{"compound": "ordered W0.5Mo0.5S2 (0001)", "space_group": "P-3m1", "method": "ML-r²SCAN+rVV10", "estimated gap at face [eV]": 0.97}